Output of a DFT surrogate for known or invented materials:

* S4 Sn2 Zr1(101) slab (No. 12): ML-r2SCAN+rVV10 surface formation energy 0.3 J/m^2
* Ba1 Cs2 Nb2 O7(100) slab (No. 42): ML-DFT-PBEsol surface formation energy 0.1 J/m^2